# Surrogate-model predictions for materials that may not exist

With ML-r²SCAN+rVV10, we obtain for KZnPuSe₃ [Cmcm] a heat of formation of -1.50 eV atom⁻¹.
With ML-r²SCAN+rVV10, we obtain for Si₃NiH₁₆Rh₄ [Pm] a heat of formation of -0.09 eV atom⁻¹.